crystalline TiAlN2/a-Al2O3 interface
functional: ML-r2SCAN
remark: a learned potential made the glass
rigid work of separation: 1.66 J m⁻²